Approximate values from a learned model for known or invented materials

1. Ru2PbCd in P4/mmm: ML-DFT (r2SCAN) minimum plasma energy ħω_p 3.80 eV
2. FeCu2Au in P4/mmm: ML-DFT (r2SCAN) minimum plasma energy ħω_p 4.79 eV
3. Ba2CaY5 in I4/mmm, tetragonal: ML-DFT (r2SCAN) minimum plasma energy ħω_p 1.01 eV
4. Mn2SiPt9 in P-3m1, trigonal: ML-DFT (r2SCAN) minimum plasma energy ħω_p 3.85 eV
5. Ni5PB2 in I4/mcm: ML-DFT (r2SCAN) minimum plasma energy ħω_p 3.45 eV
6. CaZr8Ir2Rh4Au in P-3m1: ML-DFT (r2SCAN) minimum plasma energy ħω_p 2.54 eV
7. Sc2FeRuRh4B2 in P4/mbm, tetragonal: ML-DFT (r2SCAN) minimum plasma energy ħω_p 2.26 eV
8. Zr7AlZn8Ir16 in Cmcm, orthorhombic: ML-DFT (r2SCAN) minimum plasma energy ħω_p 2.25 eV
9. YZnGa4 in Immm, orthorhombic: ML-DFT (r2SCAN) minimum plasma energy ħω_p 4.96 eV
10. LaNi2Sn2 in P4/nmm, tetragonal: ML-DFT (r2SCAN) minimum plasma energy ħω_p 3.46 eV
11. BaFeSi in P4/nmm, tetragonal: ML-r²SCAN+rVV10 minimum plasma energy ħω_p 0.88 eV
12. La14Y2Hf28Zr4Sn7Bi in I4/mmm, tetragonal: ML-r²SCAN+rVV10 minimum plasma energy ħω_p 1.62 eV
13. FVCP in P63mc, hexagonal: ML-DFT (r2SCAN) minimum plasma energy ħω_p 0.68 eV
14. Ca2CoAgAl4 in Amm2, orthorhombic: ML-DFT (r2SCAN) minimum plasma energy ħω_p 3.07 eV
15. Ba3Au2Ge7 in R-3m, rhombohedral: ML-DFT (r2SCAN) minimum plasma energy ħω_p 2.28 eV
16. CaFe3Pd4 in P4/mmm, tetragonal: ML-DFT (r2SCAN) minimum plasma energy ħω_p 4.11 eV